Provenance: each value below was estimated by a machine-learned model emulating the named method, and none was calculated or measured. Some random noise has been added.

In this work, the relaxed film-substrate work of separation for Au(111) on BaO(001) (rock salt structure) with 3.8e14 B atoms per square centimetre between them (remark: not checked against measurements) at the estimated r2SCAN level is about 1.7 J/m2.
The estimated r2SCAN result for the work of adhesion (energy per area to part the interface into relaxed surfaces, leaving the impurity where the energy is lower) of an interface holding S at an areal density of 6.1 nm^-2 between Cd(0001) and SnO(001) (litharge structure) (remark: not checked against measurements) is 0.1 J/m².
The value we adopt for the estimated r2SCAN+rVV10 impurity-modified work of separation of the Ru(0001)/ZrC(110) (rock salt structure) interface with H impurities at 1.0e15 cm⁻² (remark: this method has passed no lab check, and failed one on pairs that react) is 2.7 J/m².
For lithium niobate-type LiTaO3(10-10) coated with Pt(001), with 7.1 atoms/nm² of O at the boundary (remark: this method failed a lab check: a work of adhesion's change between two substrates), the film-substrate work of separation (including relaxation, with the impurity remaining on the surface where it is more stable) expected from estimated r2SCAN+rVV10 is about 1.2 J/m².
Evaluating the relaxed work of separation (impurity left on the energetically preferred surface) for Pt(001)/KCl(110) (rock salt structure) with P impurities at 2.9e14 cm⁻² between film and substrate (remark: this method failed a lab check: a work of adhesion's change between two substrates) with estimated r2SCAN+rVV10 gives about 0.5 J/m2.
When Ta-ended TaN(0001) (tungsten carbide structure) covered first with 13.5 atoms/nm² of H and then with Nb(110) (remark: this method has passed no lab check, and failed one on pairs that react) is treated with estimated r2SCAN+rVV10, the interfacial work of separation (both surfaces relaxed, impurity retained by the one that binds it more strongly) is about 2.99 J/m².
The relaxed adhesion energy (work per area to split the interface, minimized over which surface keeps the impurity) obtained with estimated r2SCAN for Pd(111)/α-MoB-type MoB(112) with 2.6 atoms of Ti per square nanometre between film and substrate (remark: not checked against measurements) is 3.04 J/m².
Density functional theory with estimated r2SCAN+rVV10 puts the separation energy per unit area (after relaxation, impurity kept on the side that minimizes the energy) for the Mg(0001)/V-ended A15-type V3Si(001) interface after the addition of 3.7e14 S atoms per square centimetre (remark: this method has passed no lab check, and failed one on pairs that react) at 1.5 J/m².
For the Mg(0001)/V-ended V3Si(001) (A15 structure) interface after the addition of 9.2e14 B atoms per square centimetre (remark: this method has passed no lab check, and failed one on pairs that react), estimated r2SCAN+rVV10 gives the relaxed interfacial work of separation as 2.37 J/m².
